Estimated by a model fitted to DFT

compound  case  theory  remark  transition level above valence band (+2/+1) [eV]
monoclinic Ga2O3  complex of an Ag_Ga substitution and titanium on the gallium site  surrogate HSE06  shallow levels aren't counted  0.27